Estimated by a model fitted to DFT

Formula, Space group, System, Functional, Remark, Result
4H-SiC, P63mc, boron–sodium complex (B_Si–Na_Si), ML-estimated HSE, shallow levels aren't counted, ε(+/0) − Ev 0.26 eV
AlN, -, tin–vacancy complex (Sn_Al–V_Al), ML-estimated HSE, shallow levels aren't counted, ε(2+/+) − Ev 0.22 eV
argutite (GeO2), -, fluorine–sulfur complex (F_O–S_O), ML-estimated HSE, shallow levels aren't counted, ε(3+/+) − Ev 0.52 eV
h-BN, P63/mmc, K on B's site next to Mg on B's site, ML-predicted HSE, shallow levels aren't counted, ε(2-/3-) − Ev 4.24 eV
α-quartz SiO2, -, carbon–silicon complex (C_Si–Si_O), estimated HSE, shallow levels aren't counted, ε(0/-) − Ev 5.8 eV
hexagonal La2O3, -, lutetium–selenium complex (Lu_La–Se_O), estimated HSE, shallow levels aren't counted, ε(4+/2+) − Ev 1.04 eV
fluorite CaF2, -, silicon–vacancy complex (Si_Ca–V_Ca), ML-estimated HSE, shallow levels aren't counted, ε(2-/4-) − Ev 9.18 eV
2H-MoS2, -, aluminum–tantalum complex (Al_Mo–Ta_Mo), ML-predicted HSE, shallow levels aren't counted, ε(2-/3-) − Ev 0.94 eV
θ-Al2O3, C2/m, fluorine–nickel complex (F_i–Ni_i), ML-predicted HSE, shallow levels aren't counted, ε(+/0) − Ev 2.85 eV
GaSb, -, hafnium–vacancy complex (Hf_Ga–V_Ga), surrogate HSE, shallow levels aren't counted, ε(-/2-) − Ev 0.21 eV
ZnO, -, molybdenum–phosphorus complex (Mo_Zn–P_O), ML-estimated HSE, shallow levels aren't counted, ε(+/0) − Ev 2.41 eV
monoclinic ZrO2, -, barium–nitrogen complex (Ba_Zr–N_O), estimated HSE, shallow levels aren't counted, ε(3+/2+) − Ev 1.51 eV
zinc-blende GaP, F-43m, S on P's site next to interstitial Fe, ML-estimated HSE, shallow levels aren't counted, ε(2+/+) − Ev 0.59 eV
MgO, -, yttrium–zirconium complex (Y_Mg–Zr_Mg), ML-estimated HSE, shallow levels aren't counted, ε(+/0) − Ev 6.07 eV
hafnon (HfSiO4), -, copper–iron complex (Cu_Si–Fe_Hf), surrogate HSE, shallow levels aren't counted, ε(3-/4-) − Ev 4.39 eV
monoclinic Ga2O3, -, arsenic–barium complex (As_Ga–Ba_Ga), ML-HSE, shallow levels aren't counted, ε(2+/+) − Ev 0.64 eV